A fitted model's guesses (not simulated directly):

U6Fe4Ag2Sn3 [P4/mbm, No. 127] / ML-DFT-r2SCAN / electrical resistivity at 300 K: 108 μΩ-cm
Lu2Co2I [P-31c] / ML-DFT-r2SCAN / unscreened plasma frequency: 2.23 eV
Sc2MoN4 [Fd-3m] / ML-DFT-r2SCAN / estimated energy band gap: 0.85 eV
CdS [P42/m], S vacancy, in the growth that favours it most / ML-r2SCAN with HSE06 band edges (remark: further charges may be stable) / formation energy for EF in the middle of the band gap: 1.20 eV
SrNbVO6 [Pnc2, No. 30], V/Nb site exchange, charge: 0 / ML-r2SCAN+U / formation energy of a pair of neighbouring anti-site defects: 0.20 eV
non-crystalline Hf0.85Nb0.15O2.075 / ML-DFT-r2SCAN (remark: a learned potential made the glass) / static dielectric constant: 20.0
Sr2YAg5Se6(11-2) [C2/m, No. 12] / ML-RPBE / RPBE-calculated adsorption energy E_ads for CO: -0.30 eV
MnPt2Al8 [Immm, No. 71] / ML-DFT-r2SCAN / estimated energy band gap: 0.00 eV
Li8Y3Bi3As3Au2I19 [P3] / ML-HSE06 with spin-orbit coupling where it matters, averaged at 300 K / ⟨mh*⟩ (HSE06): 0.66 mₑ
Rb3Ba3SiGe2O12 [P-1, No. 2] / ML-r2SCAN+U / mh: 11.3 mₑ
SrY3Pt8 [P3m1, No. 156] / ML-DFT-r2SCAN / estimated energy band gap: 0.00 eV
LaRh/amorphous Al2O3, with 2 interfacial O atoms per nm² / ML-DFT-r2SCAN (remark: a learned potential made the glass) / work of adhesion Wad for rigid separation: 2.71 J/m^2
MgTlAs [P21/m, No. 11] / ML-r2SCANh / static k value: 25.3
orthorhombic Sr3Sn2O7(100)/tetragonal Cs2HgO2(001) stack / ML-r2SCAN+rVV10 (remark: this method failed a lab check) / work of separation per unit area: 0.54 J/m^2
HfNb2Os3(015) [Pmma, No. 51] / ML-DFT-r2SCAN / workfunction: 4.24 eV
Na3YScB3O9 [C2, No. 5] / ML-r2SCAN+U and HSE06 / optical permittivity ε_opt: 2.76
CsNdSe2 [P63/mmc] / ML-r2SCAN+rVV10 (remark: 4f levels left out) / estimated energy band gap: 2.18 eV
ZrScZn2Pt(10-17) [R-3m, No. 166] / ML-DFT-r2SCAN / surface energy σ: 1.52 J/m^2
Td-WTe2/ML WSi2N4 junction / ML-r2SCAN+rVV10 with HSE06 band edges (remark: this method failed a lab check) / n-SBH: 1.58 eV
non-crystalline Hf0.8Zn0.2O1.8 / ML-DFT-r2SCAN (remark: a learned potential made the glass) / static dielectric constant: 18.7
ZnSc2O4(10-1) [C2/m, No. 12] / ML-DFT-r2SCAN / ionization energy: 6.15 eV
Pd3Au/amorphous HfO2 / ML-DFT-r2SCAN (remark: a learned potential made the glass) / work of adhesion Wad for rigid separation: 1.14 J/m^2
CoV2O6·2H2O [Pnma], (101) surface, from the bulk band edges / ML-DFT-HSE06 / ionization energy: 7.50 eV
non-crystalline Ge0.05As0.29Se0.61S0.05 / ML-r2SCAN+D3 (remark: a learned potential made the glass) / energy of formation (E_form): -0.04 eV per atom
crystalline WC/amorphous HfSiO4, with 4.5 interfacial O atoms per nm² / ML-DFT-r2SCAN (remark: a learned potential made the glass; this method failed a lab check) / Φm,eff: 5.59 eV
Ba2Ag4AuIr3 [P-4m2] / ML-DFT-r2SCAN / estimated energy band gap: 0.00 eV
CaNi3As2 [C2/m], (110) surface / ML-RPBE / RPBE-calculated adsorption energy E_ads for OH: -0.93 eV
Y6SeO12 [R-3, No. 148], Bi atom occupying an O lattice site (Bi_O) / ML-DFT-HSE06 (remark: further charges may be stable) / (1+/0) donor level above the valence band: 2.47 eV
ZrPb/amorphous Al2O3 / ML-DFT-r2SCAN (remark: a learned potential made the glass) / work of adhesion Wad for rigid separation: 0.69 J/m^2
Fm-3m Ir(111) on P-31m SrSb2O6(11-20) / ML-r2SCAN+rVV10 with HSE06 band edges (remark: this method failed a lab check) / n-SBH: 1.57 eV
MgCdO2 [Cm], interstitial H / ML-DFT-HSE06 (remark: further charges may be stable) / (1+/0) donor level above the valence band: 2.38 eV
CsCuS4 [P212121, No. 19] / ML-DFT-r2SCAN (remark: without LO-TO splitting) / maximum zone-center phonon frequency (no LO-TO splitting): 480 cm⁻¹